Estimated by a model fitted to DFT

monoclinic HfO2, nearest-neighbor pair of a Cu_i interstitial and substitutional Ta on the Hf sublattice by surrogate HSE06 => energy gain upon Ta_Hf(0) + Cu_i(0) → Ta_Hf–Cu_i(0) 0.66 eV